Throughout this document, values are a machine-learned model's estimates of what the named functional would produce, not calculations or measurements. Some random noise has been added.

Estimated HSE | interstitial Zr paired with interstitial Na (Zr_i–Na_i) in zinc-blende SiGe (ordered mixed crystal) | E_bind (neutral pair from neutral constituents, positive means attraction) | 1.3 eV
We report the estimated HSE pair binding energy (> 0 is attractive) for neutral defects for scandium at an interstitial site paired with a lanthanum-on-silicon substitution in zinc-blende SiGe (an ordered alloy) as about 2.61 eV.
Note that the estimated HSE overall binding energy for a vacancy with two Si and one As on neighbouring lattice sites in diamond-cubic Ge (Fd-3m) (remark: all defects neutral) is 1.36 eV.
System: a dopant-vacancy complex of composition In2GeV in diamond cubic Si (Fd-3m); functional: estimated HSE; total binding energy (energy released on assembling the neutral cluster from isolated neutral defects): 3.85 eV.
Note on a substitutional titanium impurity paired with a substitutional ruthenium impurity in Ge: binding energy of the complex (neutral pair from neutral constituents, positive means attraction) with estimated HSE is 1.0 eV.
Modelling interstitial tantalum paired with substitutional iron (Ta(i)–Fe(Ge)) in diamond-cubic germanium (Fd-3m, #227) with estimated HSE, one finds that the pair binding energy (neutral defects, energy cost of separating the pair) is 2.6 eV.
For a complex of a titanium interstitial defect and substitutional arsenic in Si, estimated HSE gives the Eb (positive = bound) for neutral defects as about 0.6 eV.
